Estimates for ideal, clean interfaces

With estimated r2SCAN+rVV10, we obtain for the nickel monosilicide (011)/Cu2HgSiSe4(010) interface (remark: this method failed a lab check: work of separation) an ideal work of separation (W_sep) of 0.93 J/m^2.
With estimated r2SCAN+rVV10, we obtain for the AuSn(10-11)/strontium chloride (110) interface (remark: this method failed a lab check: work of separation) an ideal work of separation (W_sep) of 0.45 J/m^2.
With estimated r2SCAN+rVV10, we obtain for the Bi4Te3(10-14)/cubic carbon(111) interface an ideal work of separation (W_sep) of 2.22 J/m^2.
Calculations on the copper(111)/Ba3Nb2O8(0001) interface with estimated r2SCAN+rVV10 (remark: this method failed a lab check: work of separation) yield an ideal work of separation (W_sep) of 0.38 J/m^2.
With estimated r2SCAN+rVV10, we obtain for P4/mmm CoPt(100) on Im-3m Fe(110) an ideal work of separation (W_sep) of 4.39 J/m^2.
Calculations on the tungsten disilicide (001)/yttrium diboride (11-20) interface with estimated r2SCAN+rVV10 yield an ideal work of separation (W_sep) of 3.08 J/m^2.
With estimated r2SCAN+rVV10, we obtain for the trinickel diselenide (01-12)/perovskite calcium stannate (010) interface (remark: this method failed a lab check: work of separation) an ideal work of separation (W_sep) of 0.44 J/m^2.
Calculations on R-3c InF3(01-12) on P3121 BaZnO2(0001) with estimated r2SCAN+rVV10 yield an ideal work of separation (W_sep) of 1.63 J/m^2.
With estimated r2SCAN+rVV10, we obtain for the silver tetrafluoroaurate (100)/beryllium telluride (100) interface an ideal work of separation (W_sep) of 2 J/m^2.
With estimated r2SCAN+rVV10, we obtain for the PtSn(10-10)/Co2FeSi(100) interface an ideal work of separation (W_sep) of 2.46 J/m^2.
With estimated r2SCAN+rVV10, we obtain for CuZn(110) on a titanium disilicide (111) (C54 type) substrate (remark: this method has passed no lab check, and failed one on pairs that react) a separation work of 2.32 J/m^2.
Calculations on the osmium(10-10)/Bi2Te2Se(0001) interface with estimated r2SCAN+rVV10 (remark: this method failed a lab check: work of separation) yield an ideal work of separation (W_sep) of 1.4 J/m^2.
Calculations on P42/mnm RuO2(100) on P-6m2 MoP(10-11) with estimated r2SCAN+rVV10 yield an ideal work of separation (W_sep) of 2.92 J/m^2.
With estimated r2SCAN+rVV10, we obtain for the Pd3B(001)/Nb4AlC3(0001) interface an ideal work of separation (W_sep) of 4.1 J/m^2.
Calculations on the CsHgF3(100)/terbium nitride (100) interface with estimated r2SCAN+rVV10 yield an ideal work of separation (W_sep) of 2.46 J/m^2.
With estimated r2SCAN+rVV10, we obtain for the nickel carbide (10-14)/cobalt monosilicide (100) interface an ideal work of separation (W_sep) of 4.2 J/m^2.
Calculations on the Cu2HgSiS4(010)/sodium azide (11-20) interface with estimated r2SCAN+rVV10 yield an ideal work of separation (W_sep) of 0.29 J/m^2.
With estimated r2SCAN+rVV10, we obtain for the PdCoO2(01-12)/germanium(110) interface (remark: this method failed a lab check: work of separation) an ideal work of separation (W_sep) of 1.63 J/m^2.
Calculations on the beryllium oxide (11-20)/tellurium(10-10) interface with estimated r2SCAN+rVV10 yield an ideal work of separation (W_sep) of 0.27 J/m^2.
Calculations on I4/mmm La2BiO2(101) on F-43m ZnS(110) with estimated r2SCAN+rVV10 (remark: this method failed a lab check: work of separation) yield an ideal work of separation (W_sep) of 0.72 J/m^2.
With estimated r2SCAN+rVV10, we obtain for Pm-3m LaSn3(100) on P2/c MgWO4(010) (remark: this method failed a lab check: work of separation) an ideal work of separation (W_sep) of 1.1 J/m^2.
With estimated r2SCAN+rVV10, we obtain for the magnesium sulfide (100)/gallium fluoride (11-20) interface an ideal work of separation (W_sep) of 0.68 J/m^2.
Calculations on the terbium arsenide (100)/scandium trialuminide (100) interface with estimated r2SCAN+rVV10 yield an ideal work of separation (W_sep) of 1.86 J/m^2.
Calculations on Pm-3m BaMoO3(100) on Fm-3m Ca(100) with estimated r2SCAN+rVV10 yield an ideal work of separation (W_sep) of 2.81 J/m^2.